# Machine-learning estimates for materials that may not exist (not simulated directly)

We ran ML-r2SCAN+rVV10 on the (011̄5) surface of thallium dysprosium indium selenide TlDy₂InSe₄ (R3̄m) and found that its surface energy per unit area is 0.55 J/m².